This document contains no calculations or measurements, only machine-learned estimates of what each named method would give. Some random noise has been added.

Going by estimated r2SCAN+rVV10, the film-substrate work of separation (including relaxation, with the impurity remaining on the surface where it is more stable) for an interface holding a sheet density of 1.0e15 boron atoms per cm² between NiAl(110) and VB(101) (remark: this method has passed no lab check, and failed one on pairs that react) should be 3.7 J/m2.
Applied to Ru(0001) on RuO2(110) with a sheet density of 1.2e15 hydrogen atoms per cm² trapped beneath the film (remark: not checked against measurements), estimated r2SCAN meta-GGA gives the work of separation (relaxed separated slabs minus the joined interface, per unit area, with the impurity on its preferred side) as 0.6 J/m2.
With the estimated r2SCAN+rVV10 functional, the relaxed work of adhesion for the interface between Ag(111) and Ta3N5(110) containing 8.9e14 oxygen atoms per square centimetre (remark: this method failed its lab check) works out to 1.6 J/m2.
Density functional theory with estimated r2SCAN+rVV10 puts the relaxed separation work (lower of the values for leaving the impurity on the film or on the substrate) for Pd(001) bonded to bixbyite-type In2O3(110) with fluorine at 1/4 monolayer coverage in between (remark: this method failed a lab check: a work of adhesion's change between two substrates) at about 1.53 J/m2.
Estimated r2SCAN+rVV10 relaxed separation work for a layer of Au(111) on a substrate of MgWO4(010) with a sheet density of 1.0e15 fluorine atoms per cm² sandwiched between them (remark: this method failed a lab check: a work of adhesion's change between two substrates): 1.07 J/m2.
Entry for NiAl(110) deposited over 8.1 atoms/nm² of aluminum on B-ended ZrB2(0001) (remark: this method has passed no lab check, and failed one on pairs that react): estimated r2SCAN+rVV10 work of adhesion (energy per area to part the interface into relaxed surfaces, leaving the impurity where the energy is lower) = 3.3 J/m2.
We report the estimated r2SCAN meta-GGA relaxed work of separation (impurity left on the energetically preferred surface) for the Ru(0001)/Si-ended La2SiO5(010) interface after the addition of carbon at 4.8 atoms per nm² (remark: not checked against measurements) as 0.53 J/m2.
